Estimated by a model fitted to DFT

Crystal & Theory & Remark & Work of separation [J/m²] \\
\hline
PbS (111)/Y$_3$TaO$_7$ (110) & surrogate r2SCAN+rVV10 & - & 0.57 \\
Cmcm ZrSi(001) on F-43m CuI(110) & surrogate r2SCAN+rVV10 & this method failed a lab check: work of separation & 1.32 \\
TiO (20$\bar{1}$)/SnSe (010) (Cmcm) & surrogate r2SCAN+rVV10 & this method failed a lab check: work of separation & 1.41 \\
ZrGe (001)/CaAg (001) & surrogate r2SCAN+rVV10 & - & 1.67 \\
KO (010)/AgAlTe$_2$ (101) & surrogate r2SCAN+rVV10 & - & 0.37 \\
Fe$_2$B (101)/Ta$_2$C (10$\bar{1}$0) & surrogate r2SCAN+rVV10 & - & 5.43 \\
LaGa$_2$ (0001)/SrH$_2$ (100) & surrogate r2SCAN+rVV10 & this method failed a lab check: work of separation & 1.24 \\
Pm-3m TbHg(100) on P63/mmc Ho(10-10) & surrogate r2SCAN+rVV10 & - & 2.53 \\
NbTe$_2$ (10$\bar{1}$)/Te (10$\bar{1}$0) & surrogate r2SCAN+rVV10 & this method failed a lab check: work of separation & 0.24 \\
CoGa (110)/BiOBr (001) & surrogate r2SCAN+rVV10 & this method failed a lab check: work of separation & 0.29 \\
NiGe (011)/Na$_2$Se (111) & surrogate r2SCAN+rVV10 & this method failed a lab check: work of separation & 0.49 \\
Al (110)/BaO (100) & surrogate r2SCAN+rVV10 & this method failed a lab check: work of separation & 0.81 \\
P-6m2 WC(10-10) on I-42d CdSnAs2(110) & surrogate r2SCAN+rVV10 & this method failed a lab check: work of separation & 1.69 \\
NiAs (10$\bar{1}$0)/V$_2$AlC (0001) & surrogate r2SCAN+rVV10 & - & 3.65 \\
X1 oxyorthosilicate-type La$_2$SiO$_5$ ($\bar{1}$01)–Al (001) interface & surrogate r2SCAN+rVV10 & this method failed a lab check: a work of adhesion's change between two substrates & 0.94 \\
MnS (100)/BaTiF$_6$ (10$\bar{1}$0) & surrogate r2SCAN+rVV10 & - & 0.6 \\
Pd$_{13}$Te$_3$ (100)/Au (100) & surrogate r2SCAN+rVV10 & - & 2.53 \\
WC (10$\bar{1}$0)/tetragonal ZrO$_2$ (001) & surrogate r2SCAN+rVV10 & this method failed a lab check: work of separation & 1.1 \\
LaMg$_2$ (100)/ErSb (100) & surrogate r2SCAN+rVV10 & - & 1.53 \\
LaTe (100)/DyH$_2$ (111) & surrogate r2SCAN+rVV10 & - & 0.96 \\
SrMg$_2$Bi$_2$ (10$\bar{1}$1)/Zr$_3$GeO$_8$ (101) & surrogate r2SCAN+rVV10 & - & 1.48 \\
Fe (110)/Rb$_2$PbCl$_6$ (111) & surrogate r2SCAN+rVV10 & this method failed a lab check: work of separation & 1.9 \\
P-6m2 WC(10-10) on I-42m Cu2CdGeTe4(001) & surrogate r2SCAN+rVV10 & this method failed a lab check: work of separation & 1.11 \\
AlTi$_4$N$_3$ (0001)/Ca$_3$WO$_6$ (10$\bar{1}$) & surrogate r2SCAN+rVV10 & this method failed a lab check: work of separation & 2.94 \\